crystal, symmetry, case, theory, remark, charge-state transition level (0/-1) under the CBM [eV]
trigonal Ag4P2S6, P-3m1, N_S center, ML-DD-RSH-CAM, further charges may be stable, 2.26